a SrCaGe(100)/ZrGeO4(112) heterostructure was studied in ML-r2SCAN+rVV10 with HSE06 band edges, where its valence offset (film less substrate) equals 3.9 eV.
a Ba4As2O(001)/SrN6(011) heterostructure was studied in ML-r2SCAN+rVV10 with HSE06 band edges, where its valence offset (film less substrate) equals 3.2 eV.